Calculated results with some random noise added

approximate HSE06 run on Hf0.5Zr0.5O2 in hafnia's polar orthorhombic form, with Hf and Zr in alternate (001) planes, nearest-neighbor pair of N substituting for O and C in place of one O atom (remark: a level of C_O–N_O may be missing) finished: ε(-1/-3) above the valence band maximum = 3.67 eV
approximate HSE06 run on diamond-cubic Ge [Fd-3m], B on Ge's site next to a vacancy of Ge finished: ε(-2/-3) above the valence band maximum = 0.61 eV
approximate HSE06 run on diamond, H_i-H_i complex (remark: at or just beyond a band edge in HSE06) finished: thermodynamic charge transition level (+2/0) from the valence band = -0.4 eV
approximate HSE06 run on monoclinic ZrO2, nearest-neighbour pair of the N_O substitutional defect and a single Mg atom replacing Zr finished: ε(+2/+1) referenced to the valence band edge = 2.15 eV
approximate HSE06 run on monoclinic HfO2, vacancy on the Hf site (remark: the host may rearrange around v_Hf(0); the host may rearrange around v_Hf(-1)) finished: position of the 0/-1 level above the VBM = 2.71 eV
approximate HSE06 run on zinc-blende GaAs, Ga_As-H_i pair finished: (0/-1) level measured from the valence band maximum = 0.23 eV
approximate HSE06 run on hexagonal La2O3 [P-3m1], Al at a site normally held by La in the first coordination shell of a vacant O site finished: location of ε(-1/-2) above the valence band edge = 4.81 eV
approximate HSE06 run on cubic BN, substitutional Be on the B site immediately neighbouring the B monovacancy (remark: Be_B–v_B(-3) may not be converged; Be_B–v_B(-4) may not be converged; Be_B–v_B can rearrange into a lower defect) finished: thermodynamic -3/-4 level above the valence band = 4.23 eV
approximate HSE06 run on beta-Si3N4, O_N-P_Si pair finished: E(+2/0) − E_VBM = 2.02 eV
approximate HSE06 run on 4H-SiC, single Mg atom replacing Si directly beside Cl occupying one C site finished: transition level above valence band (+1/0) = 2.78 eV
approximate HSE06 run on wurtzite GaN, complex of Sn on the Ga site and a vacant Ga site finished: ε(+1/0) − E_V = 0.23 eV
approximate HSE06 run on diamond cubic Si, substitutional Te on the Si site with one C atom in an interstitial position as its nearest neighbour (remark: the host may rearrange around Te_Si–C_i(+1); the host may rearrange around Te_Si–C_i(0)) finished: transition level above valence band (+1/0) = 0.73 eV
approximate HSE06 run on cubic BAs [F-43m], nearest-neighbour configuration of a vacancy on the B sublattice and the As vacancy (remark: v_As–v_B(-2) can rearrange into a lower defect; v_As–v_B can rearrange into a lower defect) finished: -2/-3 thermodynamic level (from VBM) = 1.8 eV
approximate HSE06 run on alpha-Al2O3 [R-3c], Si on Al's site next to a vacancy of Al (remark: Si_Al–v_Al(+3) can rearrange into a lower defect; the host may rearrange around Si_Al–v_Al(+3); Si_Al–v_Al(+2) can rearrange into a lower defect; the host may rearrange around Si_Al–v_Al(+2); Si_Al–v_Al can rearrange into a lower defect) finished: transition level above valence band (+3/+2) = 0.04 eV
approximate HSE06 run on zinc-blende SiGe [F-43m], B_Si-V_Ge complex, an ordered alloy (remark: B_Si–v_Ge(-1) can rearrange into a lower defect; B_Si–v_Ge(-2) can rearrange into a lower defect) finished: -1/-2 level, VBM-referenced = 1.5 eV
approximate HSE06 run on zinc-blende InP [F-43m], N_P-Zn_In complex (remark: at or just beyond a band edge in HSE06) finished: 0/-1 charge-state transition energy above the VBM = 0.01 eV
approximate HSE06 run on crystalline InGaZnO4, with Ga and Zn ordered in rows, first-neighbour pair formed by a vacant In site and substitutional Mg on the Zn site (remark: the host may rearrange around Mg_Zn–v_In(0); Mg_Zn–v_In(-2) can rearrange into a lower defect; Mg_Zn–v_In can rearrange into a lower defect) finished: transition level for 0/-2 relative to the VBM = 1.42 eV
approximate HSE06 run on HfSiO4 [I41/amd], complex of Al on the Si site and Y substituting for Hf finished: transition level above valence band (-1/-2) = 0.81 eV
approximate HSE06 run on zinc-blende AlAs [F-43m], Si at an Al site (remark: at or just beyond a band edge in HSE06) finished: transition level above valence band (+1/-1) = 2.21 eV
approximate HSE06 run on wurtzite AlN, O at a N site next to an extra, interstitial H atom (remark: at or just beyond a band edge in HSE06) finished: position of the 0/-2 level above the VBM = 6.2 eV
approximate HSE06 run on wurtzite ZnO [P63mc], Cl on O's site next to N on O's site finished: transition level above valence band (+1/0) = 1.18 eV
approximate HSE06 run on 2H-MoS2 [P63/mmc], nearest-neighbor pair of a C_S substitution and C at a S site finished: transition level above valence band (0/-1) = 0.84 eV